These calculated values have been blurred a little, so none is exact

Task: estimate the approximate HSE06 result for a silicon atom occupying a hafnium site beside a silicon atom occupying a hafnium site in HfZrO4 (Pc) (an ordered alloy) (remark: some electrons of Si_Hf–Si_Hf(-2) may be the host's own).
Answer: binding energy (positive if they attract) (Si_Hf(-1) + Si_Hf(-1) → Si_Hf–Si_Hf(-2)) 1.15 eV

Q: What does approximate HSE06 give for a nearest-neighbor pair of Se replacing a P atom and Be at an In site in zinc-blende InP (F-43m)?
A: The binding energy with pair and constituents neutral is 1.43 eV.

Q: What does approximate HSE06 give for the Ti_Ga-Zn_Ga complex in β-Ga2O3 (C2/m)?
A: The binding energy (positive if they attract) (between neutral defects) is 3.44 eV.

Q: What does approximate HSE06 give for a complex of substitutional tin on the hafnium sublattice and a N_i interstitial in monoclinic HfO2 (remark: N_i can rearrange into a lower defect)?
A: The binding energy with pair and constituents neutral is -0.16 eV.